ML estimates for materials that may not exist (not calculations)

Task: estimate the ML-r2SCAN+rVV10 result for I41/amd Sn(110) on P63/mmc Ti2AlC(0001) (remark: this method failed a lab check).
Answer: work of separation (WoS) 3.32 J m⁻²

Task: estimate the ML-r²SCAN result for the (30-1) surface of Li4PbPdO6 (C2).
Answer: ionization potential (IP) 5.72 eV

Q: What does ML-HSE give for Cu3MgAs12O32 (C2/m, no. 12)?
A: The ΔH_f is -1.17 eV/atom.

Task: estimate the ML-r2SCAN+rVV10 result for the interface between Co(0001) and MoC(10−11) (remark: this method failed a lab check).
Answer: interfacial cleavage energy 3.94 J m⁻²

Q: What does ML-HSE give for the (121) surface of BaZn2Ge2Se7 (P21/c, no. 14) (from the bulk band edges)?
A: The ionization potential (IP) is 6.23 eV.

Task: estimate the ML-r2SCAN+rVV10 result for NaCdBr3 (P21/m, no. 11).
Answer: electron effective mass m* 0.38 m0

Q: What does ML-r²SCAN give for the (100) surface of Y2PdIn (P4/mmm)?
A: The surface energy is 1.28 J m⁻².

Q: What does ML-HSE06 on a learned potential's paths give for magnesium vacancy migration in CaLaMgTaO6 (R3, no. 146) (ion charge: 2, path: the easiest)?
A: The migration barrier E_m is 3.13 eV.

Q: What does ML-r²SCAN give for Cu2NiIn (Cmcm)?
A: The elastic shear modulus is 41.2 GPa.

Task: estimate the ML-r²SCAN result for the (11-1) surface of La4RhPd2 (Cm, no. 8).
Answer: work function φ 2.66 eV

Q: What does ML-r2SCAN with HSE06 band edges give for strontium-site cerium in Sr3InRhO6 (R-3c, no. 167) (under the most favorable growth conditions for the defect) (remark: further charges may be stable)?
A: The energy of defect formation with the Fermi level at the gap centre is 1.72 eV.

Q: What does ML-r²SCAN give for a dilute Al solute in omega-Ti?
A: The enthalpy of solution from the pure element is -0.91 eV.

Task: estimate the ML-r²SCAN result for NbAl3Pd3Pt3Br2 (Pmmm, no. 47).
Answer: ΔH_f -0.79 eV/atom

Task: estimate the ML-r2SCAN+rVV10 result for 2L-CoMo4H2O4(H2O)2 (remark: this method failed a lab check).
Answer: reversible work of separation per unit interface area 0.563 J m⁻²

Task: estimate the ML-r2SCAN with HSE06 band edges result for the c-BN(001)/CrB2 interface (remark: this method failed a lab check).
Answer: n-SBH 2.96 eV

Q: What does ML-r²SCAN give for K2ZnGe2O6 (C2221, no. 20)?
A: The bulk modulus B is 49.1 GPa.

Q: What does ML-r²SCAN give for amorphous Y0.45Si0.44Al0.11Ox (remark: a learned potential made the glass)?
A: The energy of formation is -3.36 eV/atom.

Q: What does ML-r²SCAN give for the (10-11) surface of NdMg35B72 (P6/mmm, no. 191)?
A: The surface energy is 1.91 J m⁻².

Q: What does ML-r2SCAN+rVV10 give for In3Se4S (Pbca, no. 61) (remark: without LO-TO splitting)?
A: The highest optical phonon frequency at Γ is 312 cm⁻¹.

Task: estimate the ML-r2SCAN with HSE06 band edges result for zinc-site oxygen in CuZn3InS5 (P1, no. 1) (remark: further charges may be stable).
Answer: (0/−) charge transition level above the VBM 1.15 eV

Q: What does ML-r²SCAN give for the (31-2) surface of YTa4C4 (C2/m, no. 12)?
A: The surface energy is 1.87 J m⁻².

Task: estimate the ML-r²SCAN result for amorphous SiO2/HfO2 with a mixed-oxide dipole layer (75% Zr, 25% Sr) (remark: a learned potential made the glass; this method failed a lab check; the HfO2 is largely crystalline).
Answer: Vth change -0.417 V

Q: What does ML-HSE give for WMo3Se4S4 (P3m1)?
A: The ε_∞ is 11.8.

Q: What does an ML model of a dielectric-dependent hybrid + spin-orbit coupling give for a β-Al0.75In0.5Ga0.75O3/β-(Al0.375Ga0.625)2O3 heterostructure, pseudomorphic on β-In0.25Ga1.75O3(−201) (remark: this method failed a lab check)?
A: The valence band offset ΔE_v (positive if lower in β-Al0.75Ga1.25O3) is 0.28 eV.